Within ML-r2SCAN+rVV10 with HSE06 band edges, the interface between TiN (001) and SnO2 (101) is found to have an n-type Schottky barrier of -0.41 eV.
A (20-1)-oriented surface of AsSc5Te5 in C2/m, #12 was studied in ML-r2SCAN+rVV10, where its E_vac − EF equals 3.87 eV.
Au4GaMg2Sn in R-3m, #166 was studied in ML-DFT-r2SCAN, where its predicted bandgap equals 0.00 eV.
Within ML-r2SCAN+rVV10, a film of monoclinic Bi2Se3O10 (11-1) on rhombohedral IrF3 (01-12) (remark: this method failed a lab check) is found to have a work of interfacial separation of 1.14 J/m².